Task: estimate the ML-r2SCAN result for the (201̄) face of Hf₂NiAs [P2₁/m, no. 11].
Answer: E_vac − EF 3.94 eV

Task: estimate the ML-r²SCAN+U on a learned potential's paths result for Sr migration by the vacancy mechanism in Sr2W3O8 [P63mc] (charge: 2, path: the easiest).
Answer: diffusion barrier 1.13 eV

Q: What does ML-r²SCAN+rVV10 give for Al(001) on TaC(001) (rock salt structure) (remark: this method failed a lab check)?
A: The work of interfacial separation per unit area is 1.78 J/m^2.

Q: What does ML-HSE06 give for Sr2FeSe4 [I4/mmm]?
A: The estimated energy band gap is 0.00 eV.

Task: estimate the ML-HSE06 result for La_Cu in CuZn₃InS₅ [P1, no. 1] (remark: further charges may be stable).
Answer: trap level Et − Ev (+/0) 1.88 eV

Task: estimate the ML model of the study of a defect (r²SCAN, against HSE06's band edges) result for Fe_Co in AlV₈Co₇O₃₂ [I4₁/a, no. 88] (remark: further charges may be stable).
Answer: E_form (mid-gap Fermi level, growth conditions favoring the defect) 0.20 eV

Q: What does ML-r2SCAN give for neutral V_N in Cr₃LaN₄ [Pm3̄m, no. 221] (nitrogen-rich environment)?
A: The defect formation enthalpy ΔHf is 1.00 eV.

Q: What does ML-r2SCAN give for Hf₃Mn₄Si₄ [Immm, no. 71]?
A: The estimated energy band gap is 0.00 eV.